Sr2Te3 (#109), neutral V_Te, Te-rich; ML-r²SCAN+rVV10; Δμ_tot: -0.01 Bohr magnetons
Ho3Ga2 (I4/mcm), neutral Ga vacancy, Ga-rich; ML-DFT-r2SCAN (remark: 4f moments left out); Δμ_tot: 0.01 Bohr magnetons